Compound  Space group  Method  N(E_F) [per eV per atom]
ZnAuBa₂  Amm2  ML-DFT (r2SCAN)  0.84